formula, symmetry, case, functional, lattice thermal conductivity κ_l in the absence of isotopic disorder [W/(m·K)]
CaCdBe(SeO4)F4, I-4m2, at 300 K, ML-r²SCAN, 1.8